Surrogate-model predictions

ML-estimated r²SCAN+rVV10 gives Ru5Si3(010) with a LaRh2(100) overlayer a work of separation of 3.8 J/m². ML-estimated r²SCAN+rVV10 predicts that Nb5Si3(100) with a Mo3Ga(100) overlayer has a work of separation of 4.8 J/m². ML-estimated r²SCAN+rVV10 gives Pnma TiB(101) on Cmmm BiTi8O7(010) a work of separation of 3.6 J/m². ML-estimated r²SCAN+rVV10 gives Fd-3m YIr2(111) on Pm-3m TaIr3(111) a work of separation of 4.4 J/m². ML-estimated r²SCAN+rVV10 predicts that FeP2(010) with a Bi2Ru2O7(111) overlayer (remark: this method failed a lab check: work of separation) has a work of separation of 2 J/m². ML-estimated r²SCAN+rVV10 gives Pnma TiSi(110) on Pbcn V2C(110) a work of separation of 4.8 J/m². ML-estimated r²SCAN+rVV10 predicts that TaP(101) with a Cu(111) overlayer has a work of separation of 3.1 J/m². ML-estimated r²SCAN+rVV10 gives ZrRu(110) with a CuS(0001) overlayer a work of separation of 3.7 J/m². ML-estimated r²SCAN+rVV10 gives BaMoO4(101) with a SrMg2As2(10-11) overlayer a work of separation of 0.6 J/m². ML-estimated r²SCAN+rVV10 predicts that CoSi(110) with a LuIr2(110) overlayer has a work of separation of 4.4 J/m². ML-estimated r²SCAN+rVV10 gives MoSe2(0001) with a LiTl(100) overlayer (remark: this method failed a lab check: work of separation) a work of separation of 0.9 J/m². ML-estimated r²SCAN+rVV10 gives ThNiSn(110) with a ZnF2(110) overlayer a work of separation of 1.5 J/m². ML-estimated r²SCAN+rVV10 predicts that Ag(110) with a Pt(111) overlayer has a work of separation of 2.8 J/m². ML-estimated r²SCAN+rVV10 predicts that Pm-3n Nb3Au(111) on Fm-3m Cs2SnCl6(111) (remark: this method failed a lab check: work of separation) has a work of separation of 1.8 J/m². ML-estimated r²SCAN+rVV10 predicts that Na2HgO2(110) with a CoGa(110) overlayer (remark: this method failed a lab check: work of separation) has a work of separation of 0.9 J/m². ML-estimated r²SCAN+rVV10 gives ZrTe2(0001) with a TiC(100) overlayer a work of separation of 0.4 J/m².